a-Ge$_{19}$Se$_{63}$S$_{18}$ (at.%) | ML-r2SCAN+rVV10 (remark: a learned potential made the glass) | formation energy: -0.09 eV atom⁻¹
amorphous Ge11Sb5Te84 | ML-r2SCAN+rVV10 (remark: a learned potential made the glass) | formation energy: 0.09 eV atom⁻¹
a-(B$_{2}$O$_{3}$)$_{0.905}$(TiO$_{2}$)$_{0.095}$ | ML-r2SCAN+rVV10 (remark: a learned potential made the glass) | formation energy: -2.62 eV atom⁻¹
a-(WO$_{3}$)$_{0.818}$(La$_{2}$O$_{3}$)$_{0.105}$(HfO$_{2}$)$_{0.077}$ | ML-r2SCAN+rVV10 (remark: a learned potential made the glass) | formation energy: -2.59 eV atom⁻¹
a-B$_{38}$N$_{32}$H$_{25}$C$_{5}$ (density 1.921 g/cm³) | ML-r2SCAN+rVV10 (remark: a learned potential made the glass) | formation energy: -0.62 eV atom⁻¹
amorphous Nb63As8S19Te10 | ML-r2SCAN+rVV10 (remark: a learned potential made the glass) | formation energy: -0.51 eV atom⁻¹
a-(Lu$_{2}$O$_{3}$)$_{0.56}$(La$_{2}$O$_{3}$)$_{0.21}$(Ta$_{2}$O$_{5}$)$_{0.18}$(Sc$_{2}$O$_{3}$)$_{0.05}$ | ML-r2SCAN+rVV10 (remark: a learned potential made the glass) | formation energy: -3.63 eV atom⁻¹
a-(In$_{2}$O$_{3}$)$_{0.339}$(Ga$_{2}$O$_{3}$)$_{0.236}$(HfO$_{2}$)$_{0.236}$(SnO$_{2}$)$_{0.189}$ | ML-r2SCAN+rVV10 (remark: a learned potential made the glass) | formation energy: -2.16 eV atom⁻¹
amorphous Co59Fe22Zr8Ta11 | ML-r²SCAN (remark: a learned potential made the glass) | formation energy: 0.02 eV atom⁻¹
amorphous Sb15Ge5Te56S24 | ML-r2SCAN+rVV10 (remark: a learned potential made the glass) | formation energy: -0.01 eV atom⁻¹
a-Ba$_{29}$Al$_{25}$As$_{25}$S$_{21}$ (at.%) | ML-r2SCAN+rVV10 (remark: a learned potential made the glass) | formation energy: -1.22 eV atom⁻¹
a-B$_{46}$H$_{37}$N$_{17}$ (density 2.489 g/cm³) | ML-r2SCAN+rVV10 (remark: a learned potential made the glass) | formation energy: -0.16 eV atom⁻¹
a-(Ta$_{2}$O$_{5}$)$_{0.622}$(Bi$_{2}$O$_{3}$)$_{0.18}$(HfO$_{2}$)$_{0.126}$(ZrO$_{2}$)$_{0.072}$ | ML-r2SCAN+rVV10 (remark: a learned potential made the glass) | formation energy: -2.85 eV atom⁻¹
a-(ZrO$_{2}$)$_{0.802}$(Al$_{2}$O$_{3}$)$_{0.168}$(Ta$_{2}$O$_{5}$)$_{0.03}$ | ML-r2SCAN+rVV10 (remark: a learned potential made the glass) | formation energy: -3.52 eV atom⁻¹
a-Ge$_{11}$Si$_{7}$Se$_{82}$ (at.%) | ML-r2SCAN+rVV10 (remark: a learned potential made the glass) | formation energy: -0.11 eV atom⁻¹
a-B$_{0.62}$Al$_{0.24}$Y$_{0.14}$ON$_{0.333}$ | ML-r2SCAN+rVV10 (remark: a learned potential made the glass) | formation energy: -2.42 eV atom⁻¹
a-(SiO$_{2}$)$_{0.817}$(P$_{2}$O$_{5}$)$_{0.112}$(La$_{2}$O$_{3}$)$_{0.071}$ | ML-r2SCAN+rVV10 (remark: a learned potential made the glass) | formation energy: -2.94 eV atom⁻¹
Ti$_{45}$Hf$_{21}$Nb$_{19}$W$_{15}$ metallic glass (at.%) | ML-r²SCAN (remark: a learned potential made the glass) | formation energy: 0.17 eV atom⁻¹
Pt$_{66}$Si$_{34}$ metallic glass (at.%, density 2.099 g/cm³) | ML-r2SCAN+rVV10 (remark: a learned potential made the glass) | formation energy: -0.63 eV atom⁻¹
a-(TiO$_{2}$)$_{0.71}$(Ta$_{2}$O$_{5}$)$_{0.213}$(La$_{2}$O$_{3}$)$_{0.077}$ | ML-r2SCAN+rVV10 (remark: a learned potential made the glass) | formation energy: -3.28 eV atom⁻¹
amorphous Al69Fe31 | ML-r²SCAN (remark: a learned potential made the glass) | formation energy: 0.00 eV atom⁻¹
a-(Ta$_{2}$O$_{5}$)$_{0.417}$(SiO$_{2}$)$_{0.425}$(Nb$_{2}$O$_{5}$)$_{0.157}$ | ML-r2SCAN+rVV10 (remark: a learned potential made the glass) | formation energy: -2.97 eV atom⁻¹
a-Ag$_{7}$Ge$_{6}$Sb$_{42}$Se$_{45}$ (at.%) | ML-r2SCAN+rVV10 (remark: a learned potential made the glass) | formation energy: -0.08 eV atom⁻¹
amorphous Sr37Te63 | ML-r2SCAN+rVV10 (remark: a learned potential made the glass) | formation energy: -1.05 eV atom⁻¹
a-(MgO)$_{0.65}$(GeO$_{2}$)$_{0.3}$(TiO$_{2}$)$_{0.05}$ | ML-r2SCAN+rVV10 (remark: a learned potential made the glass) | formation energy: -2.54 eV atom⁻¹
a-Ti$_{17}$Al$_{17}$In$_{15}$Se$_{51}$ (at.%) | ML-r2SCAN+rVV10 (remark: a learned potential made the glass) | formation energy: -0.83 eV atom⁻¹
a-Hf$_{37}$Ge$_{23}$Sb$_{40}$ (at.%) | ML-r2SCAN+rVV10 (remark: a learned potential made the glass) | formation energy: -0.29 eV atom⁻¹
a-Ta$_{11}$Ni$_{10}$B$_{79}$ (at.%) | ML-r²SCAN (remark: a learned potential made the glass) | formation energy: -0.09 eV atom⁻¹
a-Ge$_{19}$Sb$_{2}$Te$_{38}$S$_{41}$ (at.%) | ML-r2SCAN+rVV10 (remark: a learned potential made the glass) | formation energy: -0.10 eV atom⁻¹
a-(Nb$_{2}$O$_{5}$)$_{0.59}$(La$_{2}$O$_{3}$)$_{0.33}$(Y$_{2}$O$_{3}$)$_{0.08}$ | ML-r2SCAN+rVV10 (remark: a learned potential made the glass) | formation energy: -3.27 eV atom⁻¹
amorphous Ge43Ga20Te37 | ML-r2SCAN+rVV10 (remark: a learned potential made the glass) | formation energy: -0.03 eV atom⁻¹
amorphous Mn71Zr29 oxide | ML-r2SCAN+rVV10 (remark: a learned potential made the glass) | formation energy: -2.25 eV atom⁻¹